{"formula": "C27H33N3O5", "sg": "P1", "xc": "ML-r²SCAN+rVV10", "me* [m₀]": 10.5}
{"formula": "Al2AsP", "sg": "R3m", "case": "Mg substituting for Al, in the growth that favours it most", "xc": "ML-r²SCAN with HSE06 band edges", "remark": "further charges may be stable", "defect formation energy at mid-gap [eV]": 0.68}
{"formula": "amorphous Bi67Si14Mg11Al8 oxide", "xc": "ML-r²SCAN+rVV10", "remark": "a learned potential made the glass", "Young's modulus (Y) [GPa]": 54}
{"formula": "Sr8Ag2Au", "sg": "C2/m", "xc": "ML-r2SCAN meta-GGA", "free-carrier plasma frequency [eV]": 2.27}